crystal & symmetry & system & theory & coherence contribution to lattice thermal conductivity in percent \\
\hline
Sr₂YRuO₆ & P3 & calculated at 300 K & ML-r2SCAN & 17 \\
Tb₂Ge₂Te₅ & R3m & calculated at 300 K & ML-r²SCAN+rVV10 & 6 \\
Al₃Zn₂GaAg₇B₃Se₁₆ & P1̄ & calculated at 300 K & ML-r²SCAN+rVV10 & 36 \\
NiKGaF6 & P312 & at 300 K & ML-r²SCAN+U & 10 \\
InPS3 & P42/mnm & at 300 K & ML-r2SCAN & 28 \\
NiTi₂GeO₆ & C2/c & calculated at 300 K & ML-r²SCAN+U & 12 \\
Zn₂Te₃O₈ & C2/c & calculated at 300 K & ML-r²SCAN+U & 25 \\
CoGaAlO₄ & P321 & calculated at 300 K & ML-r²SCAN+U & 3 \\
Sc₂TiMnAs₂O₁₀ & C2/m & calculated at 300 K & ML-r²SCAN+U & 10 \\
Hf3Si4C2N12 & P1 & at 300 K & ML-r²SCAN+rVV10 & 7 \\
Ag6CrGeO8 & I41/amd & at 300 K & ML-r2SCAN & 36 \\
K₂CuNbS₄ & Fddd & calculated at 300 K & ML-r²SCAN+rVV10 & 19 \\